These calculated values have been blurred a little, so none is exact

1. wurtzite GaN (space group P63mc), (F_N–Li_Ga) defect complex: approximate HSE complex binding energy for F_N[2+] + Li_Ga[−] → (F_N–Li_Ga)[+] (energy cost of separating the pair) 1.87 eV
2. m-HfO2, (La_Hf–Y_Hf) defect complex: approximate HSE (remark: the host may rearrange around La_Hf–Y_Hf(0)) complex binding energy for neutral defects (energy cost of separating the pair) 0.69 eV
3. CuAu-I ordered In0.5Ga0.5As (space group P-4m2), (V_As–V_Ga) defect complex, an ordered alloy: approximate HSE (remark: v_Ga can rearrange into a lower defect) complex binding energy for V_As[+] + V_Ga[−] → (V_As–V_Ga)[0] (energy cost of separating the pair) 1.68 eV
4. h-BN (space group P63/mmc), Be on B's site next to Si on B's site: approximate HSE complex binding energy for Be_B[0] + Si_B[+] → (Be_B–Si_B)[+] (energy cost of separating the pair) 0.41 eV
5. diamond cubic Si (space group Fd-3m), Sn on Si's site next to Zn on Si's site: approximate HSE complex binding energy for Fermi energy at the conduction band edge (energy cost of separating the pair) 0.34 eV
6. α-quartz GeO2, (F_O–V_O) defect complex: approximate HSE (remark: F_O–v_O(+3) may not be converged) complex binding energy for F_O[+] + V_O[2+] → (F_O–V_O)[3+] (energy cost of separating the pair) -0.24 eV
7. cubic In2O3, (Hf_In–V_O) defect complex: approximate HSE complex binding energy for Fermi energy at mid-gap (energy cost of separating the pair) -0.92 eV
8. w-AlN, (Ga_Al–Mg_Al) defect complex: approximate HSE complex binding energy for Ga_Al[0] + Mg_Al[−] → (Ga_Al–Mg_Al)[−] (energy cost of separating the pair) -0.28 eV
9. 2H-MoS2 (space group P63/mmc), Cl on S's site next to N on S's site: approximate HSE complex binding energy for Cl_S[+] + N_S[−] → (Cl_S–N_S)[0] (energy cost of separating the pair) 0.37 eV
10. α-Al2O3, (Ca_Al–Ca_Al) defect complex: approximate HSE complex binding energy for Ca_Al[−] + Ca_Al[−] → (Ca_Al–Ca_Al)[2−] (energy cost of separating the pair) -0.19 eV
11. beta-Ga2O3, (Mg_Ga–Zn_Ga) defect complex: approximate HSE complex binding energy for neutral defects (energy cost of separating the pair) 0.85 eV
12. HfSiO4 (space group I41/amd), (Ti_Hf–H_i) defect complex: approximate HSE complex binding energy for Ti_Hf[2−] + H_i[−] → (Ti_Hf–H_i)[3−] (energy cost of separating the pair) -0.47 eV